Estimates from a network trained on simulations for real and hypothetical materials.

crystal, symmetry, system, theory, remark, result
B23.7Nb11.7O64.7 glass, -, -, ML-r2SCAN+rVV10, a learned potential made the glass, Young's modulus E 46 GPa
"SiO2/HfO2 (amorphous, oxide dipole layer with Sc/Mo = 75/25)", -, -, ML-r2SCAN, a learned potential made the glass; this method failed a lab check; the HfO2 is largely crystalline, ΔVth -0.15 V
VFe3Ga3, "R-3m, rhombohedral", -, ML-r2SCAN, -, shear elastic modulus 62 GPa
RbLi4Al5Ge5O20, "P-4, tetragonal", -, ML-HSE06, -, ε∞ 2.4
NiSi2 (111)/single-layer GaSe, -, -, ML-r2SCAN+rVV10 with HSE06 band edges, this method failed a lab check, electron injection barrier 1.2 eV
LiFeGeHO4, Pmn21, (120) surface, ML-r2SCAN+U, -, surface energy per unit area 0.7 J/m2
MoTe2 (0001) (P63/mmc) on NbN (10-10) (P-6m2), -, -, ML-r2SCAN+rVV10, this method failed a lab check, ideal work of separation 0.4 J/m2
Ba2SeO2(PO4)2 (1-10), "P-1, triclinic", from the bulk band edges, ML-r2SCAN, -, VBM depth below vacuum 7.2 eV
Zn32.8Si8.1Al4O55.1 glass, -, -, ML-r2SCAN, a learned potential made the glass, formation energy per atom -2.2 eV per atom
"Ga0.0625In0.9375As–Cd0.8125Hg0.1875Se heterointerface, (001) orientation, at the in-plane lattice constant of CdSe0.6875Te0.3125", -, -, ML-HSE06 + spin-orbit coupling, this method failed a lab check, valence band offset Ev(first layer) − Ev(second layer) 0.6 eV
"β-In0.5Al1.5O3–β-AlGa0.75In0.25O3 heterointerface, (−201) orientation, at the in-plane lattice constant of β-Ga2O3", -, -, an ML model of a dielectric-dependent hybrid + spin-orbit coupling, this method failed a lab check, conduction band offset Ec(second layer) − Ec(first layer) -0.4 eV
CuCd2GaSe4, I-4, Tb on Cd's site, "an ML model of the study of a defect (r2SCAN, against HSE06's band edges)", further charges may be stable, ΔHf of the defect at EF = E_VBM + Eg/2 in its most favorable growth limit 1.0 eV
TaRhGe, "P-6m2, hexagonal", -, ML-r2SCAN, -, free-carrier plasma frequency 2.9 eV
C15H19NO2, "P-1, triclinic", -, ML-r2SCAN+rVV10, -, bulk elastic modulus 12 GPa
Si3CO4, "Cmcm, orthorhombic", "neutral vacancy on the C sublattice, C-rich limit", ML-r2SCAN, -, ΔEf 4.5 eV
MgSiN2, R-3m, -, ML-r2SCAN+rVV10, -, "Tr(κL)/3 of the isotopically pure material at room temperature (BTE, r2SCAN functional) 49 W m⁻¹ K⁻¹"
Cu2CdSnTe4, "I-42m, tetragonal", "vacancy on the Te sublattice, optimal growth conditions for forming the defect", ML-r2SCAN with HSE06 band edges, further charges may be stable, formation energy with the Fermi level at midgap 1.5 eV
FrNa2AsS4, "I-42m, tetragonal", -, ML-r2SCAN+rVV10, -, effective mass of holes 2.4 mₑ
amorphous Zn52Zr36Si12 oxide, -, -, ML-r2SCAN+rVV10, a learned potential made the glass, formation energy per atom -2.7 eV per atom
K4Zn5Ga2SiAs8, "P-42m, tetragonal", -, ML-r2SCAN, -, estimated band gap Eg 0.2 eV
bilayer NbGe2, -, -, ML-r2SCAN+rVV10, this method failed a lab check, W_sep 0.40 J/m2
Y6Al2CuNi3Pd, "Cm, monoclinic", -, ML-r2SCAN, -, estimated band gap Eg 0.0 eV
Mo (110) coating on HfSi (210), -, -, ML-r2SCAN+rVV10, this method failed a lab check, ideal work of separation 4.1 J/m2
VP4Ni4 (301), "I4/mmm, tetragonal", -, ML-r2SCAN, -, surface energy per unit area 1.0 J/m2